Estimates for ideal, clean interfaces

ML-r2SCAN+rVV10 gives V$_{5}$Si$_{3}$ (100) with a Zn (0001) overlayer a work per unit area to separate the interface into two free surfaces of 3.2 J/m².

ML-r2SCAN+rVV10 gives P212121 BaSiO3(001) on P63/mmc Al5C3N(0001) a work per unit area to separate the interface into two free surfaces of 0.91 J/m².

ML-r2SCAN+rVV10 gives Gd$_{2}$O$_{3}$ (110) with a Ta$_{2}$C (01-11) overlayer (remark: this method failed a lab check: work of separation) a work per unit area to separate the interface into two free surfaces of 2.42 J/m².

ML-r2SCAN+rVV10 gives Yb (100) with a HfB$_{2}$ (11-20) overlayer a work per unit area to separate the interface into two free surfaces of 2.7 J/m².

ML-r2SCAN+rVV10 gives Li$_{3}$PO$_{4}$ (100) with a hexagonal GaN (10-10) overlayer a work per unit area to separate the interface into two free surfaces of 0.83 J/m².

ML-r2SCAN+rVV10 predicts that Pd(111) on YPO4(100) (zircon structure) (remark: this method failed a lab check: a work of adhesion's change between two substrates) has a reversible work per unit area to separate the interface into two free surfaces of 0.84 J/m².

ML-r2SCAN+rVV10 gives NbC (100) with a BaMoO$_{3}$ (100) overlayer a work per unit area to separate the interface into two free surfaces of 1.56 J/m².

ML-r2SCAN+rVV10 gives HfW$_{2}$ (111) with a LuPd (111) overlayer a work per unit area to separate the interface into two free surfaces of 3.97 J/m².

ML-r2SCAN+rVV10 gives TiO$_{2}$ (101) [P4$_{2}$/mnm] with a Li$_{2}$Te (111) overlayer a work per unit area to separate the interface into two free surfaces of 0.53 J/m².

ML-r2SCAN+rVV10 gives VTc (100) with a ScB$_{2}$ (10-11) overlayer a work per unit area to separate the interface into two free surfaces of 4.65 J/m².

ML-r2SCAN+rVV10 gives Pb (111) with a TiGa$_{3}$ (101) overlayer a work per unit area to separate the interface into two free surfaces of 1.55 J/m².

ML-r2SCAN+rVV10 gives Cs (100) with a Pd$_{13}$Te$_{3}$ (100) overlayer a work per unit area to separate the interface into two free surfaces of 1.44 J/m².

ML-r2SCAN+rVV10 predicts that ilmenite-structured MgTiO$_{3}$ (0001) covered by RuAl (110) (remark: this method failed a lab check: a work of adhesion's change between two substrates) has a reversible work per unit area to separate the interface into two free surfaces of 0.94 J/m².

ML-r2SCAN+rVV10 predicts that P63/mmc Cd(10-10) on Fm-3m CaF2(110) (remark: this method failed a lab check: work of separation) has a work per unit area to separate the interface into two free surfaces of 0.4 J/m².

ML-r2SCAN+rVV10 gives BaAu$_{2}$O$_{4}$ (101) with a Ti$_{3}$B$_{4}$ (001) overlayer (remark: this method failed a lab check: work of separation) a work per unit area to separate the interface into two free surfaces of 4.34 J/m².

ML-r2SCAN+rVV10 gives MoB (001) with a ThSe (100) overlayer a work per unit area to separate the interface into two free surfaces of 2.56 J/m².

ML-r2SCAN+rVV10 gives I41md NbAs(001) on I4/mmm NbPd3(101) a work per unit area to separate the interface into two free surfaces of 4.76 J/m².

ML-r2SCAN+rVV10 predicts that P-6m2 MoP(0001) on Pnma LaGaO3(110) (remark: this method failed a lab check: work of separation) has a work per unit area to separate the interface into two free surfaces of 1.9 J/m².

ML-r2SCAN+rVV10 gives α-W (110) with a ThSe (100) overlayer a work per unit area to separate the interface into two free surfaces of 2.57 J/m².

ML-r2SCAN+rVV10 predicts that Fm-3m ThP(100) on Pm-3m SrZrO3(100) (remark: this method failed a lab check: work of separation) has a work per unit area to separate the interface into two free surfaces of 2.03 J/m².

ML-r2SCAN+rVV10 gives SnSe$_{2}$ (0001) with a Nb$_{4}$AlC$_{3}$ (0001) overlayer (remark: this method failed a lab check: work of separation) a work per unit area to separate the interface into two free surfaces of 3.49 J/m².

ML-r2SCAN+rVV10 gives W$_{5}$Si$_{3}$ (100) with a ScSi (001) overlayer a work per unit area to separate the interface into two free surfaces of 2.2 J/m².

ML-r2SCAN+rVV10 gives TaRu (110) with a SrPd$_{5}$ (10-10) overlayer a work per unit area to separate the interface into two free surfaces of 4.61 J/m².

ML-r2SCAN+rVV10 gives LaCd (110) with a ZrTe$_{3}$ (10-1) overlayer a work per unit area to separate the interface into two free surfaces of 2.01 J/m².

ML-r2SCAN+rVV10 gives F-43m BN(100) on Fm-3m GeTe(100) a work per unit area to separate the interface into two free surfaces of 0.55 J/m².

ML-r2SCAN+rVV10 predicts that rhombohedral Ga$_{2}$O$_{3}$ (10-11) with a LuMg (100) overlayer (remark: this method failed a lab check: work of separation) has a work per unit area to separate the interface into two free surfaces of 3.72 J/m².

ML-r2SCAN+rVV10 predicts that TiO$_{2}$ (112) [I4$_{1}$/amd] with a ScSi (010) overlayer (remark: this method failed a lab check: work of separation) has a work per unit area to separate the interface into two free surfaces of 1.87 J/m².

ML-r2SCAN+rVV10 predicts that Fm-3m Au(100) on Fd-3m CoAl2O4(100) (remark: this method failed a lab check: work of separation) has a work per unit area to separate the interface into two free surfaces of 1.11 J/m².

ML-r2SCAN+rVV10 predicts that LaCu$_{2}$ (10-11) with a Ni$_{3}$Se$_{2}$ (10-11) overlayer has a work per unit area to separate the interface into two free surfaces of 1.8 J/m².

ML-r2SCAN+rVV10 predicts that Ag$_{2}$F (01-11) with a Pt$_{3}$Si (110) overlayer has a work per unit area to separate the interface into two free surfaces of 1.97 J/m².

ML-r2SCAN+rVV10 predicts that BaF$_{2}$ (111) with a LaNi$_{2}$ (111) overlayer (remark: this method failed a lab check: work of separation) has a work per unit area to separate the interface into two free surfaces of 0.7 J/m².

ML-r2SCAN+rVV10 predicts that Pm-3m TmAu(100) on Pnma PtSi(011) has a work per unit area to separate the interface into two free surfaces of 3.47 J/m².